Surrogate-model predictions

Bi(01-15) (R-3m) grown on NiGe(101) (Pnma) by ML-predicted r2SCAN+rVV10 => work of separation 1.41 J/m²